crystal  symmetry  method  optical permittivity ε_opt
silver indium diphosphate  P21/c  ML-HSE06  2.80